Output of a DFT surrogate for materials that may not exist (not first-principles results):

ML-DFT-r2SCAN gives Mn₅Ge₃ (I4/mcm) a mean linear CTE at 300 K of 19.9 10⁻⁶/K.

ML-DFT-r2SCAN gives Zr2Ta20Mn3Cr3Ir2 (P1) a mean linear CTE at 300 K of 6.0 10⁻⁶/K.

ML-r2SCAN, quasi-harmonic to first order predicts that MoTe (R3̄) has an αV/3 at 300 K (r2SCAN) of 10.6 10⁻⁶/K.

ML-DFT-r2SCAN gives Ca6GaN5 (P63/mcm) a mean linear CTE at 300 K of 10.9 10⁻⁶/K.